I41/a SrMoO4(001) on Pn-3m Cu2O(110) by ML-r²SCAN+rVV10 (remark: this method failed a lab check) → interfacial work of separation 0.90 J/m²